Estimates, from a fitted model

Short answer: ML-estimated bulk modulus of Dy2Zr2O7 is 168 GPa.

La6Al2V5P3O32 possesses an ML-estimated band gap of 2.6 eV.

Working with Rb2Fe2(SO4)3? Remember its ML-estimated refractive index is 1.62.

If I recall correctly, Ag3Si4 has an ML-estimated work function of 4.08 eV.